Machine-learning estimates, not calculations

According to ML-predicted r2SCAN+rVV10, the ZrTe(10-10)/MoP(10-10) interface has a work per unit area to separate the interface into two free surfaces of 0.6 J m⁻². At the ML-predicted r2SCAN+rVV10 level, the YGe(001)/TaO2(110) interface shows a work per unit area to separate the interface into two free surfaces of 1.65 J m⁻². At the ML-predicted r2SCAN+rVV10 level, the ZrRu(100)/MoSi2(110) interface shows a work per unit area to separate the interface into two free surfaces of 4.6 J m⁻². At the ML-predicted r2SCAN+rVV10 level, Pm-3n Nb3Ge(111) on P63/mmc K3Bi(10-10) (remark: this method failed a lab check: work of separation) shows a work per unit area to separate the interface into two free surfaces of 0.94 J m⁻².